Formula  Symmetry  Case  Theory  Ionization potential [eV]
BeSiN2  Pmc21  (001) surface  ML-r2SCAN+rVV10  6.44
Al2GeSe(210) surface  #115  -  ML-r2SCAN+rVV10  5.11